Estimates for ideal, clean interfaces

compound  functional  remark  result
YF3 (101) on RbTmS2 (0001)  surrogate r²SCAN+rVV10  -  ideal work of separation (W_sep) 0.37 J/m2
Co2AlSi2 (0001) on GeSe (100)  surrogate r²SCAN+rVV10  this method failed a lab check: work of separation  ideal work of separation (W_sep) 0.63 J/m2
Bi2In4S9 (001) on rhombohedral BaTiO3 (11-20)  surrogate r²SCAN+rVV10  -  ideal work of separation (W_sep) 1.11 J/m2
WSi2 (101) on VNi3 (112)  surrogate r²SCAN+rVV10  -  ideal work of separation (W_sep) 4.75 J/m2
TiSe2 (0001) on BaAgSb (0001)  surrogate r²SCAN+rVV10  this method failed a lab check: work of separation  ideal work of separation (W_sep) 0.78 J/m2
ThN (111) on Ti2O (0001)  surrogate r²SCAN+rVV10  -  ideal work of separation (W_sep) 4.67 J/m2
Pt2Si (100) on LaRu2 (100)  surrogate r²SCAN+rVV10  -  ideal work of separation (W_sep) 3.18 J/m2
MgB2 (10-11) on Pd2Si (11-21)  surrogate r²SCAN+rVV10  -  ideal work of separation (W_sep) 2.41 J/m2
F-43m CuBr(111)A on R-3m KSmS2(0001)  surrogate r²SCAN+rVV10  -  ideal work of separation (W_sep) 0.38 J/m2
Ba3P2O8 (0001) on CaPdF6 (01-12)  surrogate r²SCAN+rVV10  -  ideal work of separation (W_sep) 0.39 J/m2
FeNi3 (100) on CsPbCl3 (100)  surrogate r²SCAN+rVV10  this method failed a lab check: work of separation  ideal work of separation (W_sep) 1.28 J/m2
P63/mmc Nb2AlC(0001) on R-3m SrSn2As2(0001)  surrogate r²SCAN+rVV10  -  ideal work of separation (W_sep) 1.97 J/m2
Co2FeAl (110) on Au (100)  surrogate r²SCAN+rVV10  -  ideal work of separation (W_sep) 3.37 J/m2
TiAl (101) on Pt2Ge (10-10)  surrogate r²SCAN+rVV10  -  ideal work of separation (W_sep) 4.04 J/m2
CuZn (110) on a Si3N4 (10−10) (β-silicon nitride structure) substrate  surrogate r²SCAN+rVV10  this method failed its lab check  separation work 1.56 J/m2
Ti3B4 (001) on LaBO3 (011)  surrogate r²SCAN+rVV10  this method failed a lab check: work of separation  ideal work of separation (W_sep) 1.28 J/m2
P-421m BaTe3(100) on F-43m AgI(111)B  surrogate r²SCAN+rVV10  -  ideal work of separation (W_sep) 0.36 J/m2
PdHg (110) on ZnWO4 (110)  surrogate r²SCAN+rVV10  this method failed a lab check: work of separation  ideal work of separation (W_sep) 0.81 J/m2
AlGa3N4 (010) [wurtzite (11-20)] on Bi2SiO5 (100)  surrogate r²SCAN+rVV10  -  ideal work of separation (W_sep) 2.56 J/m2
NiS (10-11) on WSi2 (001)  surrogate r²SCAN+rVV10  -  ideal work of separation (W_sep) 2.17 J/m2
TaSb2 (10-1) on BiI3 (0001)  surrogate r²SCAN+rVV10  this method failed a lab check: work of separation  ideal work of separation (W_sep) 0.25 J/m2
Y4C5 (010) on RuSb2 (010)  surrogate r²SCAN+rVV10  this method failed a lab check: work of separation  ideal work of separation (W_sep) 1.7 J/m2
PdHg (111) on LaN (100)  surrogate r²SCAN+rVV10  this method failed a lab check: work of separation  ideal work of separation (W_sep) 1.87 J/m2
ZrW2 (110) on V2AlC (0001)  surrogate r²SCAN+rVV10  -  ideal work of separation (W_sep) 4.81 J/m2
LaCuO3 (11-20) on ErAuSn (110)  surrogate r²SCAN+rVV10  this method failed a lab check: work of separation  ideal work of separation (W_sep) 3.62 J/m2
NbGe2 (10-10) on BaSnO3 (110)  surrogate r²SCAN+rVV10  this method failed a lab check: work of separation  ideal work of separation (W_sep) 2.24 J/m2
P63mc MoN(11-20) on P-3m1 TiTe2(0001)  surrogate r²SCAN+rVV10  -  ideal work of separation (W_sep) 1.25 J/m2
VTc (110) on cubic C (110)  surrogate r²SCAN+rVV10  this method failed a lab check: work of separation  ideal work of separation (W_sep) 5.64 J/m2
rhombohedral GeTe (11-20) on Cu2CdSiTe4 (110)  surrogate r²SCAN+rVV10  -  ideal work of separation (W_sep) 0.65 J/m2
I41/a SrZnF4(001) on Fm-3m RbI(100)  surrogate r²SCAN+rVV10  -  ideal work of separation (W_sep) 0.47 J/m2
monoclinic MoO2 (010) on K2MgH4 (001)  surrogate r²SCAN+rVV10  this method failed a lab check: work of separation  ideal work of separation (W_sep) 1.18 J/m2
TaS2 (0001) on BaNbO3 (100)  surrogate r²SCAN+rVV10  -  ideal work of separation (W_sep) 1.85 J/m2